The numbers that follow are not calculations or measurements: all are machine-learned estimates of what the specified method would give. Some random noise has been added.

For the minimum segregation energy (interface minus semiconductor interior, at the most favourable site) of the Nb_i defect where iridium meets silicon (111) (remark: an idealized interface), ML-predicted r2SCAN yields -3.1 eV.
This section concerns the Sb4V complex in diamond-cubic Ge (Fd-3m) after capturing one Li atom in an interstitial position, whose incremental binding energy (separate cluster and interstitial minus the combined complex, all neutral) in ML-predicted HSE06 is 0.8 eV.
The ML-predicted HSE06 data give the full dissociation energy (cost of separating the cluster into a vacancy and individual dopants, all neutral) for a vacant site bordered by two In and one Be in substitutional positions in diamond cubic Si (Fd-3m) as 5.2 eV.
The E_bind (positive means attraction) for neutral pair from neutral constituents that ML-predicted HSE06 assigns to the (Wᵢ–Zr_{Ge}) defect complex in zinc-blende GeSi (chemically ordered alloy) is 1.5 eV.
Note on a substitutional Cd impurity at the Si site paired with a substitutional Zr impurity at the Si site in β-Si3N4 (P6_3/m, hexagonal): pair binding energy (positive if bound) for neutral pair from neutral constituents with ML-predicted HSE06 is about 0.3 eV.
Turning to interstitial Au adjacent to substitutional In in Si-I, the ML-predicted HSE06 complex binding energy (neutral pair from neutral constituents, > 0 is attractive) amounts to about 1.37 eV.
For reference, the ML-predicted r2SCAN dopant segregation energy for a single vanadium interstitial at the germanium (001) face beneath a layer of hafnium disilicide (remark: an idealized interface) is -2.75 eV.
What does ML-predicted HSE06 give for the pairing energy (neutral defects, isolated defects minus complex) of Ti at a substitutional site paired with an interstitial Cr atom in diamond (C)? 3.2 eV.
Entry for one N atom in an interstitial position placed at the yttrium monosilicide (CrB type)-on-SiGe (001) interface (remark: an idealized interface): ML-predicted r2SCAN interfacial dopant segregation energy = about -2.7 eV.
In the case of the Sc-Ag pair (Sc_Si–Ag_Si) in elemental silicon-I, the binding energy of the complex (positive if bound) for neutral pair from neutral constituents from ML-predicted HSE06 is 1.73 eV.
The ML-predicted r2SCAN interface segregation energy (lowest-energy interface site minus semiconductor bulk site) for interstitial W at an interface site in the tantalum carbide (rock salt)/germanium (110) stack (remark: an idealized interface) is about -3.22 eV.
We consider silver (111) bonded to lanthanum oxyorthosilicate (-101) with 8.3 atoms of S per square nanometre in between (remark: not checked against measurements), for which the ML-predicted r2SCAN work of separation after relaxation is 0.23 J/m².
Applied to H on O's site next to interstitial Li in MgO (Fm-3m), ML-predicted HSE06 gives the binding energy Eb for neutral pair from neutral constituents (energy released on pairing) as 2.54 eV.
